Learned estimates of DFT results for possibly hypothetical materials (not calculations).

Task: estimate the ML-r²SCAN+rVV10 result for amorphous Hf51Y29Zr20 oxide (remark: a learned potential made the glass).
Answer: formation energy per atom -3.8 eV/atom

Task: estimate the ML-r²SCAN with HSE06 band edges result for ReSi in contact with SiGe(110) (remark: this method failed a lab check).
Answer: electron barrier height 0.7 eV

Q: What does ML-r²SCAN give for BeSiB2As4 (#82) (temperature: 300)?
A: The κ_L (avg., isotopically pure, 300 K, r2SCAN-BTE) is 161 W m⁻¹ K⁻¹.

Q: What does ML-r²SCAN give for amorphous Fe70Mn14Mo5Ta11 alloy (remark: a learned potential made the glass)?
A: The density is 9.1 g/cm^3.

Q: What does ML-r²SCAN give for a (02-21)-oriented Sr2Pd3O8 surface (#166)?
A: The specific surface energy is 1.2 J/m^2.

Task: estimate the ML-r²SCAN with HSE06's shift result for amorphous Nb58Y42 oxide (remark: a learned potential made the glass; this method failed a lab check).
Answer: estimated Tauc-plot optical bandgap 4.4 eV

Task: estimate the ML-HSE06 result for a vanadium dopant on an Y site in Cs3Y(PO4)2 (#4) (remark: further charges may be stable).
Answer: transition level ε(+/0) measured from the VBM 2.1 eV

Task: estimate the ML-HSE06 with spin–orbit coupling result for the interface of In0.9375Ga0.0625As0.375P0.625 with In0.3125Al0.6875As0.9375P0.0625, (001) orientation, at the in-plane lattice constant of InP (remark: this method failed a lab check).
Answer: CBM of In0.3125Al0.6875As0.9375P0.0625 relative to In0.9375Ga0.0625As0.375P0.625 0.7 eV

Q: What does an ML model of a dielectric-dependent hybrid with spin–orbit coupling give for the interface of KTa0.25Nb0.75O3 with KTaO3, (001) orientation, at the in-plane lattice constant of SrTiO3 (remark: this method failed a lab check)?
A: The VBM of KTa0.25Nb0.75O3 relative to KTaO3 is 0.2 eV.

Task: estimate the ML-HSE06 with spin–orbit coupling result for Ge/Al0.5Ga0.5As on Si0.375Ge0.625(001) (remark: this method failed a lab check).
Answer: CBM of Al0.5Ga0.5As relative to Ge 0.2 eV

Q: What does ML-r²SCAN give for Mg6Rh5Cu (Imm2)?
A: The K_0 is 117 GPa.

Task: estimate the ML-r²SCAN with hybrid band edges result for amorphous Ge0.6Al0.4O1.8 on Si (remark: a learned potential made the glass; this method failed a lab check).
Answer: conduction band offset (CBO, Ge0.6Al0.4O1.8 relative to Si) 0.7 eV

Task: estimate the ML-r²SCAN+U and HSE06 result for LiFe7Br2O10 (#46).
Answer: static dielectric constant 12

Q: What does ML-HSE06 with spin–orbit coupling give for the interface of MgSe0.75Te0.25 with Si0.09375Ge0.90625, (001) orientation, at the in-plane lattice constant of GaAs (remark: this method failed a lab check)?
A: The CBM of Si0.09375Ge0.90625 relative to MgSe0.75Te0.25 is -0.3 eV.

Task: estimate the ML-r²SCAN result for O in Al at 550 K.
Answer: Gibbs free energy of grain boundary segregation -0.3 eV

Task: estimate the ML-r²SCAN result for a Pb3Zn/amorphous ZrO2 gate stack (remark: a learned potential made the glass).
Answer: unrelaxed work of separation 0.3 J/m^2

Q: What does ML-HSE06 give for a (001)-oriented C11H14N2O4 surface (#4) (from the bulk band edges)?
A: The ionization energy is 6.1 eV.

Task: estimate the ML-r²SCAN result for a (01-12)-oriented FeCr surface (#166).
Answer: r²SCAN ΔE_ads(O) -1.9 eV

Task: estimate the ML-HSE06 with spin–orbit coupling result for the interface of In0.875Al0.125As0.25P0.75 with GaSb, (110) orientation, at the in-plane lattice constant of GaSb (remark: this method failed a lab check).
Answer: VBM of In0.875Al0.125As0.25P0.75 relative to GaSb -0.8 eV

Task: estimate the ML-r²SCAN result for LiAgHgGeS4 (#7) (at T = 300 K).
Answer: k_L (no isotope scattering) 0.6 W m⁻¹ K⁻¹

Task: estimate the ML-r²SCAN+rVV10 result for Ga2Te (P-1).
Answer: formation energy per atom -0.2 eV/atom

Q: What does ML-r²SCAN give for a (112)-oriented Ir4Mg5 surface (#116)?
A: The work function Φ is 4.1 eV.

Q: What does ML-r²SCAN with HSE06 band edges give for Sc3CoC4 in contact with Si(111) (remark: this method failed a lab check)?
A: The electron barrier height is 0.4 eV.

Q: What does ML-r²SCAN+rVV10 give for amorphous Ir50Al32Si18 oxide (remark: a learned potential made the glass)?
A: The density is 5.9 g/cm^3.

Task: estimate the ML-r²SCAN+rVV10 result for MgTl2SnAsP3 (#33).
Answer: K_0 56 GPa

Q: What does ML-r²SCAN+U give for LuMo2O4 (#227) (at T = 300 K)?
A: The k_L (no isotope scattering) is 14 W m⁻¹ K⁻¹.

Task: estimate the ML-r²SCAN result for a (010)-oriented Zr4TiBi surface (#15).
Answer: work function Φ 3.7 eV

Q: What does ML-r²SCAN give for one tin and one titanium atom with their lattice sites swapped in TiSn3 (#139) (charge: 0)?
A: The antisite pair formation energy (nearby sites) is 1.8 eV.

Task: estimate the ML-r²SCAN on a learned potential's paths result for O migration by the vacancy mechanism in Sr2(OH)2IBr (Cm) (charge: -2, path: the easiest).
Answer: migration barrier 0.6 eV

Task: estimate the ML-r²SCAN+rVV10 result for a-As33Ge27Se40 (remark: a learned potential made the glass).
Answer: formation energy per atom -0.1 eV/atom

Q: What does ML-r²SCAN give for amorphous Fe32Co49B11Si8 (remark: a learned potential made the glass)?
A: The formation energy per atom is 0.0 eV/atom.

Task: estimate the ML-r²SCAN+rVV10 with HSE06 band edges result for Si(110) on top of YNbO4(010).
Answer: VBM of Si relative to YNbO4 4.1 eV